# Neural-network predictions for known or invented materials

crystal, space group, case, theory, remark, result
crystalline TaNb on amorphous Al2O3, -, -, ML-DFT (r2SCAN), a learned potential made the glass, work of separation with slabs frozen at the interface geometry 3.25 J/m²
orthorhombic HgCu₂SiTe₂Se₂, Fmm2, temperature: 300, ML-r2SCAN+rVV10, -, "Tr(κ_L)/3 of the isotopically pure material at 300 K (BTE, r2SCAN functional) 0.96 W m⁻¹ K⁻¹"
GaHf3Se4, Pm-3m, -, ML-r2SCAN+rVV10, -, bulk modulus B 102 GPa
a-Er₂Zn₂O₅/4H-SiC heterojunction, -, -, ML-r2SCAN with hybrid band edges, a learned potential made the glass; this method failed a lab check; 4f levels left out, CBO (insulator relative to the semiconductor) -0.91 eV
amorphous Zr₀.₉₂Te₀.₀₈Ox, -, -, ML-r2SCAN+rVV10, a learned potential made the glass, per-atom formation energy -3.46 eV per atom
monoclinic Al₄P₆As₁₈, C2, -, ML-r2SCAN+rVV10, -, ΔH_f -0.14 eV per atom
MoPt3, Pm-3m, "Pt migration by the vacancy mechanism, path: the easiest", ML-r2SCAN on a learned potential's paths, -, migration energy ΔE_m 1.39 eV
monoclinic Au₃Cu₂Pt, C2/m, -, ML-DFT (r2SCAN), -, shear modulus μ 38.8 GPa
amorphous As₀.₄₈S₀.₂₁Si₀.₁₃Sb₀.₀₉Se₀.₀₉, -, -, ML-r2SCAN+D3, a learned potential made the glass, ΔE_form -0.11 eV per atom
Pnma SrZnO2(001) on P-1 Bi4O7(010), -, -, ML-r2SCAN+rVV10 with HSE06 band edges, -, VBO (film relative to the substrate) -0.33 eV
a-Ta₀.₆Si₀.₄O₂.₃/InGaAs₂ heterojunction, -, -, ML-r2SCAN with hybrid band edges, a learned potential made the glass; this method failed a lab check, CBO (insulator relative to the semiconductor) 2.37 eV
RhAs on SiGe(110), -, -, ML-DFT (r2SCAN), -, interfacial energy per unit area (γ_int) 0.28 J/m²
"SrSb₂O₆(112̄0) with a Cr₅B₃(101) overlayer, lattice match 2", -, -, ML-r2SCAN+rVV10 with HSE06 band edges, this method failed a lab check, n-type Schottky barrier height 0.59 eV
cubic CdK₂Br₂I₂, P2₁3, -, ML-r2SCAN+rVV10, -, CBM effective mass 0.43 m0
Pm-3m NiAl(111) on R-3m NiCl2(0001), -, -, ML-r2SCAN+rVV10 with HSE06 band edges, this method failed a lab check, n-type Schottky barrier height 1.11 eV
triclinic InMn₁₀Na₃S₁₈, P1̄, "I interstitial, optimal growth conditions for forming the defect", ML-r2SCAN with HSE06 band edges, further charges may be stable, ΔH_f (E_F = E_VBM + E_g/2) 2.38 eV
triclinic C₆H₉O₉V₃, P1̄, -, ML-r2SCAN+rVV10, -, m_h* 7.4 m0
orthorhombic Zn₄CdSe₄S, Imm2, Li incorporated on the Cd sublattice, "an ML model of the study of a defect (r2SCAN, against HSE06's band edges, with one trapped carrier's self-interaction removed)", further charges may be stable, defect formation energy at mid-gap under the most favorable growth conditions -0.06 eV
Ba5B4O10F2, C2/c, -, ML-hybrid DFT (HSE06), -, high-frequency dielectric constant 2.78
monoclinic Sn₁₄H₁₆O₄Se, C2/c, -, ML-r2SCAN+rVV10, -, m_h* 1.46 m0
In0.75Al0.25As/In0.1875Ga0.8125Sb on InAs(110), -, -, ML-HSE06 + spin-orbit coupling, this method failed a lab check, CBO (second layer relative to the first layer) 0.66 eV
"BaMg₂Bi₂(0001)/ThOTe(001) interface, lattice match 2", -, -, ML-r2SCAN+rVV10, this method failed a lab check, W_sep 0.42 J/m²
rhombohedral BiLaTe₃(112̄0) surface, R3m, -, ML-RPBE, -, RPBE adsorption energy of CH₃ 1.14 eV
rhombohedral Ni₂Zn₂TiGd₄O₁₂, R3m, -, ML-PBEsol+U, -, low-frequency dielectric constant 22.0
trigonal AlFe₃Zn₇Ag₇O₃F₂₇, P3, -, ML-DFT (r2SCAN), -, bulk modulus B 87 GPa
"Bi₀.₅Y₀.₅ScO₃/SrSn₀.₇₅Hf₀.₂₅O₃ interface, coherently strained to (001)-oriented La₀.₅Y₀.₅ScO₃", -, -, an ML model of a dielectric-dependent hybrid + spin-orbit coupling, this method failed a lab check, VBO (first layer relative to the second layer) 1.55 eV
YNi₃ contact on GaN(101̄0), -, -, ML-r2SCAN with HSE06 band edges, this method failed a lab check, n-type Schottky barrier height 1.18 eV
cubic ScB₆, Pm3̄m, -, ML-DFT (r2SCAN), -, resistivity ρ at 300 K 20.2 μΩ cm
monoclinic Zn₃Os₂Se(001) surface, P2₁, -, ML-DFT (r2SCAN), -, IP 4.55 eV
orthorhombic Al₃Cu₂Sb₃Te₂, Imm2, -, ML-DFT (r2SCAN), -, clamped-ion permittivity ε_∞ computed with the r2SCAN functional 10.4
"LiF(100)/BaSrTi₂O₆(110) [perovskite (100)] interface, lattice match 2", -, -, ML-r2SCAN+rVV10, this method failed a lab check, W_sep 1.13 J/m²
orthorhombic Zr₂MgSrN₄, Cmcm, -, ML-DFT (r2SCAN), without LO-TO splitting, highest-frequency Γ mode without LO–TO splitting 780 cm^-1